Output of a DFT surrogate for real and hypothetical materials (not first-principles results).

The (100) surface of CdGeP2 [I-42d] was studied in ML-DFT (r2SCAN), where its surface energy per unit area equals 0.80 J/m^2.